The ML-estimated band-gap energy of CuTa₂S₆ at room temperature is 0.85 eV.
For rhombohedral BaTl₂Cr₂O₈ (R3̄m, #166), the room-temperature ML-estimated fundamental band gap is 2.13 electronvolts.
Sr₃Li₂Y₆Al₂Te₁₆ is characterized by an ML-estimated Poisson's ratio of 0.21.
In Os₀.₉₈B₀.₀₂ the ML-estimated elastic constant C11 is 679 GPa at room temperature.